Compound; Space group; System; Functional; Result
Bi11O10S10Se; R-3; -; ML-r2SCAN; modulus of rigidity 18.1 GPa
Ga2Si2Sr; P-3m1; (10-11)-oriented surface; ML-r2SCAN; work function 3.56 eV
α-In2Se3 monolayer (tetrahedral In down) in contact with TiS2; -; -; ML-r2SCAN+rVV10; energy per unit area to separate the interface into unrelaxed slabs 0.24 J/m²
Ca2F8Pd; C2/m; (11-1)-oriented surface, from the bulk band edges; ML-HSE06; valence band maximum below the vacuum level 10.18 eV